Surrogate-model predictions

| Formula | Method | Remark | Result |
|---|---|---|---|
| Ga2AsP(112) [zincblende (110)]/LaGaO3(001) junction | estimated r2SCAN+rVV10 | - | work of interfacial separation 1.52 J m-2 |
| SrMoO4(001)/ZnAs2(100) junction | estimated r2SCAN+rVV10 | - | work of interfacial separation 0.55 J m-2 |
| Mo2N(001)/ThRh3(100) junction | estimated r2SCAN+rVV10 | - | work of interfacial separation 4.67 J m-2 |
| Mg(0001)/CaSO4(001) junction | estimated r2SCAN+rVV10 | this method failed a lab check: work of separation | work of interfacial separation 0.35 J m-2 |
| ThTe(100)/In4Se3(010) junction | estimated r2SCAN+rVV10 | this method failed a lab check: work of separation | work of interfacial separation 1.85 J m-2 |
| Ti5Si3(0001)/BaAgP(0001) junction | estimated r2SCAN+rVV10 | this method failed a lab check: work of separation | work of interfacial separation 1.72 J m-2 |
| Fm-3m Cs2SnCl6(111) on R-3m RbNdS2(0001) | estimated r2SCAN+rVV10 | - | work of interfacial separation 0.28 J m-2 |
| FePt(001)/Co2MnSn(111) junction | estimated r2SCAN+rVV10 | - | work of interfacial separation 4.97 J m-2 |
| GeSb2Te4(0001)/KI(100) junction | estimated r2SCAN+rVV10 | - | work of interfacial separation 0.21 J m-2 |
| Mo(100)/CoSi2(110) junction | estimated r2SCAN+rVV10 | - | work of interfacial separation 4.48 J m-2 |
| Fd-3m HfW2(111) on P63mc GaN(10-10) | estimated r2SCAN+rVV10 | this method failed a lab check: work of separation | work of interfacial separation 3.61 J m-2 |
| ScB12(100)/CaMnO3(010) junction | estimated r2SCAN+rVV10 | this method failed a lab check: work of separation | work of interfacial separation 3.32 J m-2 |
| Pmc21 AlGaN2(010) [wurtzite (10-10)] on Fd-3m C(111) | estimated r2SCAN+rVV10 | - | work of interfacial separation 3.67 J m-2 |
| I-4 Ni3P(101) on I4/mcm Ta2Si(112) | estimated r2SCAN+rVV10 | - | work of interfacial separation 4.2 J m-2 |
| Ni3Si(100)/V(100) junction | estimated r2SCAN+rVV10 | - | work of interfacial separation 4.95 J m-2 |
| V(110) on N-ended Ta2N(11−21) (ε-Fe2N structure) | estimated r2SCAN+rVV10 | this method has passed no lab check, and failed one on pairs that react | work of separation (WoS) 4.51 J m-2 |